# ML estimates for known or invented materials (not calculations)

1. monoclinic NaGaV₂O₇ (C2, no. 5): ML-HSE06 hybrid DFT formation energy -2.28 eV/atom